According to ML-r²SCAN, MoCo2Si6 [C222] (300 K) has a lattice component of thermal conductivity (κ_l) of 13 W/(m·K).